Machine-learning estimates for real and hypothetical materials (not simulated directly)

formula  symmetry  theory  stiffness coefficient c44 [GPa]
TlHf2Se6  Immm  ML-r2SCAN+rVV10  12.3
Ni4Ta2NbGe4  Immm  ML-r2SCAN  82.1
MoZrTeSe3  P3m1  ML-r2SCAN+rVV10  10.9
RuRe3Fe2Nb18  C2/m  ML-r2SCAN  66.2
SnIrV6  Pm-3  ML-r2SCAN  83.5
C5H7BrNO4NbZn  P21/c  ML-r2SCAN+rVV10  8.7
SnGa2PtBa  Imm2  ML-r2SCAN  32.7
Pd6CrPt  Pnma  ML-r2SCAN  70.7
AgAl2BaGe  I4mm  ML-r2SCAN  47.2
Mg3Sc4Al2Ag6Au4  P4/mmm  ML-r2SCAN  51.8
Ga3MnHf2  P63/mmc  ML-r2SCAN  92.3
NbMoGeSi  P4/nmm  ML-r2SCAN  131.4
IrY3B7  Cmcm  ML-r2SCAN  150.0
MgSrP4  F-43m  ML-r2SCAN  22.9
InHg2LiS4  I-4  ML-r2SCAN+rVV10  24.4
LaYAl2  Fm-3m  ML-r2SCAN  62.3
CuLaCaSi3  P3m1  ML-r2SCAN  52.4
AuY2  C2/m  ML-r2SCAN  31.6
Ru4CuAl5  P4/mmm  ML-r2SCAN  121.9
SnAg2Cu4Hf2Te3Se6  Cm  ML-r2SCAN  17.1
SnTiZrN  Cmcm  ML-r2SCAN  70.2
AuGa5Sc3Cs2  P4/mmm  ML-r2SCAN  18.3
IrPd2Ca2  Immm  ML-r2SCAN  22.4
CaY3Pd4  P4/mmm  ML-r2SCAN  30.7
MoMnV6  C2/m  ML-r2SCAN  49.4
beta-copper(I) tetrachloroaluminate  -  ML-r2SCAN+rVV10 and r2SCAN  8.4
Mn3NaH2  P63/mmc  ML-r2SCAN  28.1
CaGe2O5  C2/c  ML-r2SCAN+U  64.8
niobium(V) oxide  C2/m  ML-r2SCAN  41.0
ZrCuSe4  P2/m  ML-r2SCAN  14.8
ScZr3N  Pm-3m  ML-r2SCAN  76.3
Cu4RhNi4  I4/mmm  ML-r2SCAN  114.1